Rough figures, taken from calculations and perturbed at random

m-HfO₂, complex formed by a hydrogen interstitial and a substitutional tungsten impurity at the hafnium site (Hᵢ–W_Hf) by approximate HSE06 hybrid DFT -> E_bind (neutral pair from neutral constituents, isolated defects minus complex) 2.64 eV